Task: estimate the ML-r2SCAN+rVV10 with HSE06 band edges result for a ZnSnAs₂(110)/AlNbO₄(001) junction.
Answer: valence band offset of ZnSnAs₂ with respect to AlNbO₄ 3.71 eV

Q: What does ML-r2SCAN+rVV10 with HSE06 band edges give for a Na₂Te(110)/HfSe₂(0001) junction, coincidence cell 2?
A: The valence band offset of Na₂Te with respect to HfSe₂ is 0.35 eV.

Task: estimate the ML-r2SCAN+rVV10 with HSE06 band edges result for Im-3 IrP3(110) on I-42d CuGaSe2(110).
Answer: valence band offset of IrP₃ with respect to CuGaSe₂ 1.19 eV

Q: What does ML-r2SCAN+rVV10 with HSE06 band edges give for a BaTe₃(101)/RbPrSe₂(101̄4) junction, coincidence cell 2 (remark: 4f levels left out)?
A: The valence band offset of BaTe₃ with respect to RbPrSe₂ is 0.21 eV.

Q: What does ML-r2SCAN+rVV10 with HSE06 band edges give for I41/amd ZrSiO4(110) on F-43m YPtSb(100)?
A: The valence band offset of ZrSiO₄ with respect to YPtSb is -5.22 eV.

Task: estimate the ML-r2SCAN+rVV10 with HSE06 band edges result for I4/mmm Ca4Bi2O(001) on P-4m2 HgCdTe2(001) [zincblende (100)].
Answer: valence band offset of Ca₄Bi₂O with respect to HgCdTe₂ 0.87 eV

Q: What does ML-r2SCAN+rVV10 with HSE06 band edges give for a Na₂S(111)/PbS(100) junction?
A: The valence band offset of Na₂S with respect to PbS is -1.53 eV.

Task: estimate the ML-r2SCAN+rVV10 with HSE06 band edges result for a CaCd₂As₂(0001)/GeSb₂Te₄(0001) junction.
Answer: valence band offset of CaCd₂As₂ with respect to GeSb₂Te₄ 0.42 eV

Q: What does ML-r2SCAN+rVV10 with HSE06 band edges give for P6322 CaTa4O11(10-12) on C2/m MnPS3(001)?
A: The valence band offset of CaTa₄O₁₁ with respect to MnPS₃ is -0.62 eV.

Q: What does ML-r2SCAN+rVV10 with HSE06 band edges give for P-3m1 HfS2(0001) on Fm-3m HoN(100) (remark: 4f levels left out)?
A: The valence band offset of HfS₂ with respect to HoN is -1.24 eV.

Task: estimate the ML-r2SCAN+rVV10 with HSE06 band edges result for I4/mmm CaO2(001) on Amm2 BaTiO3(010).
Answer: valence band offset of CaO₂ with respect to BaTiO₃ 0.53 eV

Q: What does ML-r2SCAN+rVV10 with HSE06 band edges give for Fm-3m AgCl(110) on I41/a BaMoO4(101)?
A: The valence band offset of AgCl with respect to BaMoO₄ is 1.90 eV.

Task: estimate the ML-r2SCAN+rVV10 with HSE06 band edges result for a MgPSe₃(0001)/rhombohedral Al₂O₃(011̄2) junction, coincidence cell 2.
Answer: valence band offset of MgPSe₃ with respect to Al₂O₃ 1.37 eV

Q: What does ML-r2SCAN+rVV10 with HSE06 band edges give for a PbS(110)/ZnCN₂(110) junction?
A: The valence band offset of PbS with respect to ZnCN₂ is 1.85 eV.

Task: estimate the ML-r2SCAN+rVV10 with HSE06 band edges result for an AlSb(110)/BaI₂(100) junction.
Answer: valence band offset of AlSb with respect to BaI₂ 2.00 eV

Q: What does ML-r2SCAN+rVV10 with HSE06 band edges give for a CaAgAs(101̄0)/WSe₂(0001) junction?
A: The valence band offset of CaAgAs with respect to WSe₂ is 1.37 eV.

Q: What does ML-r2SCAN+rVV10 with HSE06 band edges give for an InAl₃N₄(010) [Cm] [wurtzite (11-20)]/WSe₂(0001) junction, coincidence cell 2?
A: The valence band offset of InAl₃N₄ with respect to WSe₂ is -0.98 eV.

Q: What does ML-r2SCAN+rVV10 with HSE06 band edges give for Fm-3m KF(100) on P42/mnm TiO2(110)?
A: The valence band offset of KF with respect to TiO₂ is -1.27 eV.

Task: estimate the ML-r2SCAN+rVV10 with HSE06 band edges result for a Zr₂N₂S(0001)/Sb₂Se₃O₁₀(100) [C2/c] junction.
Answer: valence band offset of Zr₂N₂S with respect to Sb₂Se₃O₁₀ 2.22 eV

Task: estimate the ML-r2SCAN+rVV10 with HSE06 band edges result for a ferroelectric orthorhombic HfO₂(100)/LaScO₃(001) junction.
Answer: valence band offset of HfO₂ with respect to LaScO₃ -0.35 eV

Task: estimate the ML-r2SCAN+rVV10 with HSE06 band edges result for F-43m InAs(100) on P-4m2 AlInP2(100) [zincblende (110)].
Answer: valence band offset of InAs with respect to AlInP₂ 0.65 eV

Task: estimate the ML-r2SCAN+rVV10 with HSE06 band edges result for Pnnm RuAs2(101) on P63cm GdInO3(10-10) (remark: 4f levels left out).
Answer: valence band offset of RuAs₂ with respect to GdInO₃ 2.47 eV

Q: What does ML-r2SCAN+rVV10 with HSE06 band edges give for I-42d CuInSe2(101) on R-3m Bi2Te3(0001)?
A: The valence band offset of CuInSe₂ with respect to Bi₂Te₃ is 0.06 eV.

Task: estimate the ML-r2SCAN+rVV10 with HSE06 band edges result for a SrO(100)/BPO₄(100) junction.
Answer: valence band offset of SrO with respect to BPO₄ 6.16 eV

Task: estimate the ML-r2SCAN+rVV10 with HSE06 band edges result for a V₂Se₉(110)/tetragonal BaTiO₃(110) junction.
Answer: valence band offset of V₂Se₉ with respect to BaTiO₃ 2.00 eV

Task: estimate the ML-r2SCAN+rVV10 with HSE06 band edges result for a TeO₂(110)/ZrS₂(0001) junction.
Answer: valence band offset of TeO₂ with respect to ZrS₂ 0.50 eV

Q: What does ML-r2SCAN+rVV10 with HSE06 band edges give for an AlP(110)/GdScO₃(001) junction, coincidence cell 2 (remark: 4f levels left out)?
A: The valence band offset of AlP with respect to GdScO₃ is 2.10 eV.

Q: What does ML-r2SCAN+rVV10 with HSE06 band edges give for a GdScO₃(100)/TmOI(001) junction (remark: 4f levels left out)?
A: The valence band offset of GdScO₃ with respect to TmOI is -0.08 eV.

Q: What does ML-r2SCAN+rVV10 with HSE06 band edges give for an As₂Te₃(001)/GeSb₂S₄(0001) [R3̄m] junction?
A: The valence band offset of As₂Te₃ with respect to GeSb₂S₄ is 0.60 eV.

Q: What does ML-r2SCAN+rVV10 with HSE06 band edges give for I41/amd TbAsO4(100) on P-43m Cu3NbS4(100) (remark: 4f levels left out)?
A: The valence band offset of TbAsO₄ with respect to Cu₃NbS₄ is -3.28 eV.

Q: What does ML-r2SCAN+rVV10 with HSE06 band edges give for a BaMg₂P₂(0001)/PbSe(110) junction?
A: The valence band offset of BaMg₂P₂ with respect to PbSe is -0.32 eV.

Task: estimate the ML-r2SCAN+rVV10 with HSE06 band edges result for a BaNb₂O₆(021)/PtP₂(100) junction.
Answer: valence band offset of BaNb₂O₆ with respect to PtP₂ -3.09 eV